Estimated by a model fitted to DFT

Pm-3m HoHg(100) on Pna21 ZnSiN2(010) by ML-predicted r²SCAN+rVV10 (remark: this method failed a lab check: work of separation) => interfacial work of separation 3.3 J m-2
P6/mmm TiB2(0001) on P63/mmc Mg(0001) by ML-predicted r²SCAN+rVV10 => interfacial work of separation 3.8 J m-2
tetragonal KGa3(112)/tetragonal BaTiO3(100) interface by ML-predicted r²SCAN+rVV10 => interfacial work of separation 1 J m-2
Pnma NdRhO3(001) on Fm-3m CaS(100) by ML-predicted r²SCAN+rVV10 => interfacial work of separation 1 J m-2
tetragonal Zr9S2(001)/tetragonal Ta4N5(001) interface by ML-predicted r²SCAN+rVV10 => interfacial work of separation 3.4 J m-2
cubic Xe(110)/trigonal Li2CeP2(10-11) interface by ML-predicted r²SCAN+rVV10 => interfacial work of separation 0.2 J m-2
tetragonal V3B2(100)/cubic BaSnO3(100) interface by ML-predicted r²SCAN+rVV10 (remark: this method failed a lab check: work of separation) => interfacial work of separation 3.5 J m-2
I4/mmm WSi2(110) on Pnnm Pd2B(010) by ML-predicted r²SCAN+rVV10 => interfacial work of separation 3 J m-2
tetragonal Pd4S(001)/cubic VN(100) interface by ML-predicted r²SCAN+rVV10 => interfacial work of separation 2.2 J m-2
P-3m1 SrZn2As2(10-11) on Fd-3m Ge(100) by ML-predicted r²SCAN+rVV10 => interfacial work of separation 0.9 J m-2
tetragonal Ta5Ge3(110)/orthorhombic SrH2(100) interface by ML-predicted r²SCAN+rVV10 (remark: this method failed a lab check: work of separation) => interfacial work of separation 2.1 J m-2
Pm-3m YbHg(110) on I4/mmm TiGa3(112) by ML-predicted r²SCAN+rVV10 => interfacial work of separation 2.1 J m-2
tetragonal Sn(110)/cubic GaAs(110) interface by ML-predicted r²SCAN+rVV10 (remark: this method failed a lab check: work of separation) => interfacial work of separation 0.8 J m-2
tetragonal NbPd3(101)/tetragonal NbAs(001) interface by ML-predicted r²SCAN+rVV10 => interfacial work of separation 5 J m-2
orthorhombic ZrGe2(001)/rutile-type IrO2(100) interface by ML-predicted r²SCAN+rVV10 => interfacial work of separation 3.2 J m-2
Im-3m K(110) on P21/c La2SiO5(010) by ML-predicted r²SCAN+rVV10 (remark: this method failed a lab check: work of separation) => interfacial work of separation 0.6 J m-2
P-6m2 WN(0001) on Fm-3m Co2MnSn(100) by ML-predicted r²SCAN+rVV10 => interfacial work of separation 5.6 J m-2
hexagonal AuSn(10-10)/B1 MgO(100) interface by ML-predicted r²SCAN+rVV10 (remark: this method failed a lab check: work of separation) => interfacial work of separation 0.4 J m-2
tetragonal Mo2B(001)/cubic Laves phase YRh2(100) interface by ML-predicted r²SCAN+rVV10 => interfacial work of separation 4.6 J m-2
tetragonal InGaP2(112) [zincblende (110)]/cubic Tl2PtCl6(110) interface by ML-predicted r²SCAN+rVV10 => interfacial work of separation 0.4 J m-2
orthorhombic CuSe2(101)/cubic CoAl(110) interface by ML-predicted r²SCAN+rVV10 => interfacial work of separation 2 J m-2
body-centered cubic Na(110)/tetragonal Nb4O5(101) interface by ML-predicted r²SCAN+rVV10 => interfacial work of separation 1.2 J m-2
defect chalcopyrite ZnIn2Te4(100)/cubic YNiBi(100) interface by ML-predicted r²SCAN+rVV10 => interfacial work of separation 1.2 J m-2